Machine-learning estimates

GaAs(001) covered by Fe3Si by ML-r2SCAN with HSE06 band edges (remark: this method failed a lab check) -> n-type barrier height 0.60 eV
OsNbFe2 in R3m by ML-r2SCAN meta-GGA -> estimated band-gap energy 0.00 eV
Rh2Zr7O16 in R-3 by ML-r2SCAN meta-GGA -> estimated band-gap energy 1.61 eV
GaAsSb (Sb fraction 0.0625)/GaPSb (Sb fraction 0.5) heterostructure, strained to Ge (110) by ML-HSE06+SOC (remark: this method failed a lab check) -> valence band offset (GaAs0.9375Sb0.0625 relative to GaP0.5Sb0.5) -0.28 eV
Ti2Cu2SnO8 in P3m1 by ML-r2SCAN+U -> compression modulus 157 GPa
Bi2CaO4 in P1, paired Bi-on-Ca and Ca-on-Bi antisites, charge: 0 by ML-r2SCAN meta-GGA -> close anti-site pair energy 0.63 eV
MgIrSi in P-62m, (11-21) surface by ML-r2SCAN meta-GGA -> surface formation energy 1.56 J/m2
Mg3Te2I2 in Pmn21 by ML-r2SCAN+rVV10 -> total (electronic + ionic) dielectric constant 6.6
Ge0.875Sn0.125/Si0.1875Ge0.71875Sn0.09375 on Si0.25Ge0.75(001) by ML-HSE06+SOC (remark: this method failed a lab check) -> valence band offset (Ge0.875Sn0.125 relative to Si0.1875Ge0.71875Sn0.09375) 0.23 eV
Cs2MnF5 in P4/mmm by ML-r2SCAN+U+rVV10 -> effective mass of electrons 8.3 mₑ
TaVO3F4 in Pm by ML-r2SCAN meta-GGA -> E_form -3.06 eV atom⁻¹
Y3NbSn2GeO13 (010) surface in Pna21 by ML-RPBE -> hydrogen adsorption energy calculated with the RPBE functional -0.34 eV
Bi2In4S9(100) [P21/m] on a HfZrO4(001) [P-1] [baddeleyite (001)] substrate by ML-r2SCAN+rVV10 (remark: this method failed a lab check) -> separation work 0.65 J/m2
C2H6MnO6P2 in P-1, O and C on each other's sites, charge: 0 by ML-r2SCAN meta-GGA -> close anti-site pair energy 0.94 eV
MgScZrS4 in Imma by ML-HSE06 hybrid DFT -> estimated band-gap energy 0.00 eV
AgBr(100) [Fm-3m]/Bi4Si3O12(110) [I-43d] heterojunction by ML-r2SCAN+rVV10 with HSE06 band edges -> valence band offset (AgBr relative to Bi4Si3O12) 1.55 eV